ML-r2SCAN+rVV10 with HSE06 band edges gives a film of V(110) on AlN(11−20) (wurtzite type) an n-type Schottky barrier height of 2.45 eV.

ML-r2SCAN+rVV10 with HSE06 band edges gives Ce(001) on Hf-ended SrHfO3(010) (orthorhombic perovskite structure) an n-type Schottky barrier height of 1.14 eV.

ML-r2SCAN+rVV10 with HSE06 band edges predicts that a film of NiAl(110) on CeO2(110) (fluorite type) has an n-type Schottky barrier height of 0.72 eV.

ML-r2SCAN+rVV10 with HSE06 band edges predicts that a film of Ag(111) on Ga2O3(100) (β-gallia structure) has an n-type Schottky barrier height of 0.50 eV.

ML-r2SCAN+rVV10 with HSE06 band edges gives a film of Ti(0001) on NaTaO3(120) (orthorhombic perovskite type) an n-type Schottky barrier height of -0.05 eV.

ML-r2SCAN+rVV10 with HSE06 band edges gives a film of Sc(0001) on Ta2O5(111) (B-type pentoxide type) an n-type Schottky barrier height of 0.52 eV.

ML-r2SCAN+rVV10 with HSE06 band edges gives NiAl(110) on Y2SiO5(001) (X2 oxyorthosilicate structure) an n-type Schottky barrier height of 2.95 eV.

ML-r2SCAN+rVV10 with HSE06 band edges predicts that a film of Al3Sc(111) on Y2SiO5(001) (X2 oxyorthosilicate type) has an n-type Schottky barrier height of 2.57 eV.

ML-r2SCAN+rVV10 with HSE06 band edges predicts that a film of Pt(111) on KCl(110) (rock salt type) has an n-type Schottky barrier height of 3.48 eV.

ML-r2SCAN+rVV10 with HSE06 band edges predicts that a film of Zn(0001) on Li3PO4(110) (lithiophosphate type) has an n-type Schottky barrier height of 4.59 eV.

ML-r2SCAN+rVV10 with HSE06 band edges gives a film of Ta(110) on MgWO4(010) (wolframite type) an n-type Schottky barrier height of 0.48 eV.

ML-r2SCAN+rVV10 with HSE06 band edges predicts that a film of Cu3Au(111) on BeAl2O4(100) (olivine type) has an n-type Schottky barrier height of 5.32 eV.

ML-r2SCAN+rVV10 with HSE06 band edges gives V(110) on CaMoO4(112) (scheelite structure) an n-type Schottky barrier height of 0.60 eV.

ML-r2SCAN+rVV10 with HSE06 band edges predicts that a film of RuAl(110) on CaCO3(10−14) (calcite type) has an n-type Schottky barrier height of 3.52 eV.

ML-r2SCAN+rVV10 with HSE06 band edges gives Ir(111) on LiF(001) (rock salt structure) an n-type Schottky barrier height of 6.68 eV.

ML-r2SCAN+rVV10 with HSE06 band edges predicts that a film of TiAl(101) on KMgF3(110) (cubic perovskite type) has an n-type Schottky barrier height of 2.70 eV.

ML-r2SCAN+rVV10 with HSE06 band edges predicts that a film of Cu(001) on MgF2(100) (rutile type) has an n-type Schottky barrier height of 2.56 eV.

ML-r2SCAN+rVV10 with HSE06 band edges predicts that Rh(001) on ScPO4(100) (zircon structure) has an n-type Schottky barrier height of 2.53 eV.

ML-r2SCAN+rVV10 with HSE06 band edges predicts that a film of Os(0001) on BeAl2O4(101) (olivine type) has an n-type Schottky barrier height of 4.80 eV.

ML-r2SCAN+rVV10 with HSE06 band edges predicts that a film of Ir(001) on BaF2(111) (fluorite type) has an n-type Schottky barrier height of 4.16 eV.

ML-r2SCAN+rVV10 with HSE06 band edges gives a film of Pd(001) on KTaO3(110) (cubic perovskite type) an n-type Schottky barrier height of 0.19 eV.

ML-r2SCAN+rVV10 with HSE06 band edges gives Ni(001) on La2O3(0001) (A-type sesquioxide structure) an n-type Schottky barrier height of 1.94 eV.

ML-r2SCAN+rVV10 with HSE06 band edges predicts that a film of Ru(0001) on KMgF3(110) (cubic perovskite type) has an n-type Schottky barrier height of 3.57 eV.

ML-r2SCAN+rVV10 with HSE06 band edges gives Tl(0001) on LiCl(110) (rock salt structure) an n-type Schottky barrier height of 3.47 eV.

ML-r2SCAN+rVV10 with HSE06 band edges predicts that a film of Co(0001) on GaPO4(01−12) (berlinite type) has an n-type Schottky barrier height of 2.60 eV.

ML-r2SCAN+rVV10 with HSE06 band edges gives a film of Co(0001) on Bi2O3(010) (bismite type) an n-type Schottky barrier height of 1.15 eV.

ML-r2SCAN+rVV10 with HSE06 band edges gives a film of Zn(0001) on CaF2(110) (fluorite type) an n-type Schottky barrier height of 4.07 eV.

ML-r2SCAN+rVV10 with HSE06 band edges gives a film of W(110) on BiOCl(001) (matlockite type) an n-type Schottky barrier height of -0.11 eV.

ML-r2SCAN+rVV10 with HSE06 band edges predicts that a film of Os(0001) on LaAlO3(10−14) (rhombohedral perovskite type) has an n-type Schottky barrier height of 1.89 eV.

ML-r2SCAN+rVV10 with HSE06 band edges predicts that Ni(111) on CdF2(110) (fluorite structure) has an n-type Schottky barrier height of 0.74 eV.

ML-r2SCAN+rVV10 with HSE06 band edges predicts that a film of Na(110) on SiC(11−20) (4H structure) has an n-type Schottky barrier height of 1.49 eV.

ML-r2SCAN+rVV10 with HSE06 band edges gives a film of Pb(111) on LiNbO3(11−20) (lithium niobate type) an n-type Schottky barrier height of 0.63 eV.